# Approximate values from a learned model for possibly hypothetical materials

ML-r²SCAN, against HSE06's band edges gives rhodium on the gallium site in strontium gallium oxide Sr5Ga6O14 (space group P2_1/c, No. 14) an ionisation energy of the defect's deepest level with respect to the closer band edge of 1.81 eV.
ML-r²SCAN gives Cs12Pt5BiCuTi5Te24 (space group F222, No. 22) a Young's modulus of elasticity of 17.1 GPa.